Read every value below as a machine-learned estimate of what the stated method would give, not as a calculation or measurement. Some random noise has been added.

Evaluating the separation energy per unit area (after relaxation, impurity kept on the side that minimizes the energy) for the Sn(100)/fluorite-type CeO2(111) interface after the addition of 3.5e14 Cr atoms per square centimetre (remark: this method failed a lab check: a work of adhesion's change between two substrates) with estimated r2SCAN+rVV10 gives 1.4 J/m2.
For the separation energy per unit area (after relaxation, impurity kept on the side that minimizes the energy) of a film of Au(001) on CoSi(110) (FeSi structure) with Al impurities at 9.8e14 cm⁻² at the interface (remark: not checked against measurements), estimated r2SCAN yields 1.8 J/m².
Entry for Au(001) on MgGa2O4(001) (spinel structure) with 4.3 atoms of Ti per square nanometre where the two meet (remark: not checked against measurements): estimated r2SCAN impurity-modified work of separation = 1.9 J/m².
Modelling the Al3Sc(111)/B-ended aluminium diboride-type VB2(0001) interface after the addition of an amount of N equivalent to 3/4 ML (remark: not checked against measurements) with estimated r2SCAN, one finds that the relaxed film-substrate work of separation is 0.6 J/m2.
Evaluating the work of separation (relaxed, with the impurity staying on whichever surface gives the lower energy) for a film of Au(001) on ζ-Fe2N-type W2C(101) with B impurities at 1.1e15 cm⁻² at the interface (remark: not checked against measurements) with estimated r2SCAN gives about 1.48 J/m².
The estimated r2SCAN+rVV10 result for the work of separation (relaxed separated slabs minus the joined interface, per unit area, with the impurity on its preferred side) of Ni(111) on cubic perovskite-type KTaO3(110) with a sheet density of 1.3e15 B atoms per cm² where the two meet (remark: this method failed a lab check: a work of adhesion's change between two substrates) is about 1.7 J/m².
Estimated relaxed work of separation (impurity left on the energetically preferred surface) for an interface holding 3.2 atoms of F per square nanometre between RuAl(110) and orthorhombic perovskite-type LaScO3(001) (remark: this method failed a lab check: a work of adhesion's change between two substrates) (estimated r2SCAN+rVV10): about 1.82 J/m².
Checked the estimated r2SCAN+rVV10 film-substrate work of separation (including relaxation, with the impurity remaining on the surface where it is more stable) for BaF2(111) (fluorite structure) coated with In(101), with Ti at 10.6 atoms per nm² at the boundary (remark: this method failed a lab check: a work of adhesion's change between two substrates) and got about 1.31 J/m².
